Surrogate-model predictions

estimated HSE06 gives the Si_O-Y_Sn associate in rutile tin dioxide (remark: shallow levels aren't counted) a (+/0) thermodynamic transition level above the valence band edge of 2.7 eV.
ML-estimated HSE06 gives the B_C-Mg_Si associate in 4H-silicon carbide in No. 186 a binding energy for (B_C-Mg_Si) (q = -3) formed from B_C (q = -1) + Mg_Si (q = -2) (isolated defects minus complex) of -1.76 eV.
ML-estimated HSE06 predicts that the Al_Zn-Ge_Zn associate in B4 zinc oxide has a binding energy for (Al_Zn-Ge_Zn) (q = +3) formed from Al_Zn (q = +1) + Ge_Zn (q = +2) (isolated defects minus complex) of -0.97 eV.
ML-HSE06 gives the Na_Hf-Te_O associate in o-hafnia in No. 29 (remark: shallow levels aren't counted) a (3-/4-) thermodynamic transition level above the valence band edge of 6.06 eV.
surrogate HSE06 gives the P_Al-Sb_Al associate in α-aluminum oxide in No. 167 (remark: shallow levels aren't counted) a (2+/0) thermodynamic transition level above the valence band edge of 4.62 eV.
estimated HSE06 predicts that Sr on Zr's site next to a vacancy of Zr in monoclinic ZrO2 in P21/c has a binding energy for neutral defects (isolated defects minus complex) of 1.67 eV.
ML-estimated HSE06 gives the N_Si-Na_i associate in diamond cubic silicon a binding energy for (N_Si-Na_i) (q = +1) formed from N_Si (q = 0) + Na_i (q = +1) (isolated defects minus complex) of 0.31 eV.
ML-predicted HSE06 gives the Cd_Al-Ti_Al associate in wurtzite aluminum nitride in No. 186 a binding energy for (Cd_Al-Ti_Al) (q = -1) formed from Cd_Al (q = -1) + Ti_Al (q = 0) (isolated defects minus complex) of 0.15 eV.